{"compound": "Al₃LiO₆", "space_group": "P-1", "system": "neutral vacant O site (Va(O)), O-rich", "method": "ML-r²SCAN", "formation energy [eV]": 1.3}
{"compound": "Zr₃Si₂/F-terminated diamond (111) Schottky junction", "method": "ML-r²SCAN", "interfacial energy [J/m^2]": -4.0}
{"compound": "C₃₆H₁₂F₄N₄ (1-11)", "space_group": "P-1", "method": "ML-r2SCAN+rVV10", "γ_surf [J/m^2]": 0.2}
{"compound": "largely disordered NbTl/amorphous HfO₂, with 7 interfacial O atoms per nm²", "method": "ML-r²SCAN", "remark": "a learned potential made the glass", "rigid work of separation [J/m^2]": 2.8}
{"compound": "InKSb₃P", "space_group": "P2₁/m", "system": "substitutional Si on the P site (Si(P)), in the growth that favours it most", "method": "ML-r2SCAN with HSE06 band edges", "remark": "further charges may be stable", "defect formation enthalpy with the Fermi energy at midgap [eV]": 0.6}
{"compound": "AlCoBeO₄", "space_group": "Pnma", "system": "Al_Co + Co_Al antisite pair, charge: 0", "method": "ML-r²SCAN", "energy cost of swapping two nearby atoms [eV]": 0.5}
{"compound": "ordered TlBr₀.₇₅Cl₀.₂₅ (001)", "space_group": "I4₁/acd", "system": "from the bulk band edges", "method": "ML-r2SCAN+rVV10", "ionization energy [eV]": 5.5}
{"compound": "Ra3Al13InSe23", "space_group": "Pmn21", "method": "ML-r2SCAN+rVV10", "predicted Eg [eV]": 2.7}
{"compound": "ordered Cd₀.₅Zn₀.₅Se", "space_group": "Cm", "system": "substitutional Li on the Zn site (Li(Zn))", "method": "ML-r2SCAN+rVV10 with HSE06 band edges", "remark": "further charges may be stable", "(0/1-) acceptor level above the valence band [eV]": 0.1}
{"compound": "Ga₂Ta₅C₃", "space_group": "R-3m", "method": "ML-r2SCAN, quasi-harmonic to first order", "average linear CTE at 300 K (r2SCAN) [ppm/K]": 6}
{"compound": "Hf₆C₅ (10-1)", "space_group": "C2/m", "method": "ML-r²SCAN", "γ_surf [J/m^2]": 2.0}
{"compound": "P-doped Ni at 650 K", "method": "ML-r²SCAN", "grain-boundary segregation free energy ΔG_seg [eV]": -1.0}